Machine-learning estimates for materials that may not exist (not simulated directly).

Crystal  Functional  Remark  Ideal work of separation (W_sep) [J m⁻²]
cubic CaO (100)/cubic TiN (100) interface  ML-r²SCAN+rVV10  this method failed a lab check  0.78
rhombohedral NiTiO₃ (0001)/cubic IrSb₃ (110) interface  ML-r²SCAN+rVV10  this method failed a lab check  1.14
cubic LiBr (110)/tetragonal MgAs₄ (100) interface  ML-r²SCAN+rVV10  this method failed a lab check  0.38
tetragonal TaNi₂ (001)/rhombohedral CaPdF₆ (011̄2) interface  ML-r²SCAN+rVV10  this method failed a lab check  3.65
Cmcm V2B3(111) on F-43m NdPdBi(110)  ML-r²SCAN+rVV10  this method failed a lab check  2.19
I4/mmm La2O2Te(103) on R-3m Bi2Te3(0001)  ML-r²SCAN+rVV10  this method failed a lab check  0.40
P-6m2 TaN(11-20) on P21/m TiS3(10-1)  ML-r²SCAN+rVV10  this method failed a lab check  2.72
cubic GaP (110)/orthorhombic RuGa₂ (111) interface  ML-r²SCAN+rVV10  this method failed a lab check  1.51
cubic ScSb (100)/hexagonal NbSi₂ (0001) interface, fit 4  ML-r²SCAN+rVV10  this method failed a lab check  1.90
Pa-3 SrN2O6(110) on P-4m2 InGaP2(100) [zincblende (110)]  ML-r²SCAN+rVV10  this method failed a lab check  0.34
orthorhombic AgCuS (010)/orthorhombic Gd₃NbO₇ (010) interface  ML-r²SCAN+rVV10  this method failed a lab check  0.87
cubic Au (111)/tetragonal SeO₂ (100) interface  ML-r²SCAN+rVV10  this method failed a lab check  0.25
P63/mmc ScTe(10-10) on I4122 CdAs2(100)  ML-r²SCAN+rVV10  this method failed a lab check  0.65
tetragonal Ba₃SiO₅ (110)/orthorhombic La₃TaO₇ (001) interface  ML-r²SCAN+rVV10  this method failed a lab check  1.78
Fm-3m CeO2(110) on Fd-3m MgIn2S4(100)  ML-r²SCAN+rVV10  this method failed a lab check  0.88
tetragonal TiAl (101)/orthorhombic Si₂N₂O (100) interface  ML-r²SCAN+rVV10  this method failed a lab check  3.43
tetragonal Nb₅Te₄ (100)/trigonal SiTe₂ (101̄0) interface  ML-r²SCAN+rVV10  this method failed a lab check  0.38
hexagonal VP (101̄0)/orthorhombic CaPtO₃ (010) interface  ML-r²SCAN+rVV10  this method failed a lab check  2.07
orthorhombic BaSiN₂ (010)/hexagonal CuAlO₂ (112̄0) interface  ML-r²SCAN+rVV10  this method failed a lab check  0.76
P63/mmc Ti(0001) on F-43m InSb(110)  ML-r²SCAN+rVV10  this method failed a lab check  2.34
cubic CsHgF₃ (100)/rhombohedral BaNiF₆ (112̄0) interface  ML-r²SCAN+rVV10  this method failed a lab check  0.52
orthorhombic BaNb₂O₆ (001)/cubic Ge (111) interface  ML-r²SCAN+rVV10  this method failed a lab check  0.96
P4/mmm CoPt(100) on Immm Zr3B4(001), fit 2  ML-r²SCAN+rVV10  this method failed a lab check  4.36
trigonal SnS₂ (0001)/rhombohedral Ba₃W₂O₉ (112̄3) interface  ML-r²SCAN+rVV10  this method failed a lab check  0.29